Surrogate-model predictions

Within estimated r2SCAN+rVV10, Zr(0001)/MoSi₂(110) is found to have a work of separation of 4.12 J/m².

WC(112̄0)/LaSn₃(100) was studied in estimated r2SCAN+rVV10, where its work of separation equals 2.97 J/m².

RuAl(100)/PbTe(100) was studied in estimated r2SCAN+rVV10 (remark: this method failed a lab check: work of separation), where its work of separation equals 2.91 J/m².

Nb₅Ge₃(110)/ZrSi(010) was studied in estimated r2SCAN+rVV10, where its work of separation equals 3.42 J/m².